Surrogate-model predictions

compound, functional, remark, work of separation [J/m²]
hexagonal titanium diboride (0001)/hexagonal tungsten diboride (0001) interface, ML-predicted r²SCAN+rVV10, -, 8.44
Fm-3m Cu(100) on R-3c GaF3(01-12), ML-predicted r²SCAN+rVV10, this method failed a lab check: work of separation, 0.62